Crystal, Symmetry, Method, Atomisation energy per atom [eV atom⁻¹]
Ba3AlP3, No. 2, ML-DFT-r2SCAN, 4.06
Si4MoZn3, No. 123, ML-DFT-r2SCAN, 3.52
ordered K2Ca2Se1.5S1.5, No. 146, ML-r2SCAN+rVV10, 4.07
Ca2Ir2Zn, No. 71, ML-DFT-r2SCAN, 4.45
TiV8Fe3, No. 156, ML-DFT-r2SCAN, 4.66
HgCrTiSe3S, No. 63, ML-r2SCAN+rVV10, 3.80
Zr2CoP, Amm2, ML-DFT-r2SCAN, 5.82
Mg3VBe2B26, P1, ML-r2SCAN+rVV10, 5.85
W7Se10S12, No. 131, ML-r2SCAN+rVV10, 4.86
Zr5ZnBi2, I4/mcm, ML-DFT-r2SCAN, 4.71
Zr7Ga8GeS8, No. 71, ML-r2SCAN+rVV10, 5.14
MgNiAs, I41md, ML-DFT-r2SCAN, 3.56
Pt4Cu3As2, No. 139, ML-DFT-r2SCAN, 4.60
Be18Sn3Sb8O38, No. 4, ML-DFT-r2SCAN, 5.42
Ba6Ra2Zr5Fe3Se6S18, No. 107, ML-r2SCAN+rVV10, 5.11
Zr6AuGa, No. 200, ML-DFT-r2SCAN, 5.43
Y9Zr3Si3C4, No. 6, ML-DFT-r2SCAN, 5.82
LiFe2Pd9, No. 187, ML-DFT-r2SCAN, 4.18
Sc2CoCu3Sn3Ge, No. 82, ML-DFT-r2SCAN, 4.13
TiAuGaAl, No. 47, ML-DFT-r2SCAN, 4.16
Si4B8Ir3Pt21, No. 215, ML-DFT-r2SCAN, 6.24
Ti2S, No. 36, ML-DFT-r2SCAN, 5.29
Sc6Al2Ge4C3, No. 15, ML-DFT-r2SCAN, 5.39
In2Ni6Cr, Cmmm, ML-DFT-r2SCAN, 4.04